Approximate values from a learned model for known or invented materials

When Rb2PbBr4Cl2 in C2/m is calculated with ML-r2SCAN+rVV10, the electron effective mass is 0.48 m0.
When Ca4P6N12S in I-43m is calculated with ML-r2SCAN, the electron effective mass is 0.56 m0.
We ran ML-r2SCAN on RbBi2Ti2SbO10 in P4mm and found that its electron effective mass is 0.65 m0.
When CsBaCl2F in Fmmm is calculated with ML-r2SCAN+rVV10, the electron effective mass is 0.50 m0.